Properties predicted by machine learning.

ZnSr2B2O6 in P2_1/c was studied in ML-HSE06, where its estimated bandgap energy equals 5.6 eV.
Within ML-HSE06, Fr3GeS3 in C2/m is found to have an estimated bandgap energy of 2.9 eV.
Within ML-HSE06, Ta2BiTe6 in C2/m is found to have an estimated bandgap energy of 0.0 eV.
C19H11Br2NO in P-1 was studied in ML-HSE06, where its estimated bandgap energy equals 3.0 eV.
BaCaGaF7 in C2 was studied in ML-HSE06, where its estimated bandgap energy equals 8.5 eV.
Within ML-HSE06, VCr2AlS6 in R3 is found to have an estimated bandgap energy of 1.5 eV.
Within ML-HSE06, Au14H12Al2O4S in P2_1 is found to have an estimated bandgap energy of 1.0 eV.
Within ML-HSE06, CsK2Au3P2 in R-3m is found to have an estimated bandgap energy of 1.6 eV.
Within ML-HSE06, SnLaCsI6 in P312 is found to have an estimated bandgap energy of 3.6 eV.
Within ML-HSE06, Ga5Li in P6/mmm is found to have an estimated bandgap energy of 0.0 eV.
CsLiMgH4 in C2/c was studied in ML-HSE06, where its estimated bandgap energy equals 4.2 eV.
Within ML-HSE06, Cs3LiSi5Ge8 in Pnma is found to have an estimated bandgap energy of 1.5 eV.
Within ML-HSE06, copper(II) tantalate in P1 is found to have an estimated bandgap energy of 3.4 eV.
Pt2Ru2Cu4Sr4O13 in P2_1/c was studied in ML-HSE06, where its estimated bandgap energy equals 1.3 eV.
Ti2Zn3As4O16 in P1 was studied in ML-HSE06, where its estimated bandgap energy equals 4.1 eV.
Within ML-DD-r2SCANH with spin-orbit coupling, AgCsI2 in P4/mmm is found to have an estimated bandgap energy of 3.0 eV.
Within ML-HSE06, C12H9AuN4OS in P-1 is found to have an estimated bandgap energy of 3.2 eV.
Within ML-HSE06, SnVTiBaS6 in P1 is found to have an estimated bandgap energy of 1.1 eV.
C9H9NO3 in P-1 was studied in ML-HSE06, where its estimated bandgap energy equals 3.3 eV.
Within ML-HSE06, trilithium hexafluorogallate in Pmn2_1 is found to have an estimated bandgap energy of 9.3 eV.
Within ML-HSE06, ScSe in P3 is found to have an estimated bandgap energy of 0.0 eV.
Within ML-HSE06, Ce8U3PaS24 in Pmmn is found to have an estimated bandgap energy of 1.0 eV.
Within ML-HSE06, GeRuS3 in Pnnm is found to have an estimated bandgap energy of 1.7 eV.
MgIn4Al2SiP8 in P2 was studied in ML-HSE06 with spin-orbit coupling, where its estimated bandgap energy equals 2.2 eV.